Estimated by a model fitted to DFT

crystal	symmetry	case	theory	result
monoclinic HfO2	P2_1/c	defect pair of a substitutional nitrogen impurity at the oxygen site and a substitutional cadmium impurity at the hafnium site	ML-estimated HSE06	E_b (Fermi level at the host's own trapped hole's level, positive if bound) 1.55 eV
3C-SiC	F-43m	As on Si's site next to interstitial H	surrogate HSE06	E_b (neutral defects, positive if bound) 1.4 eV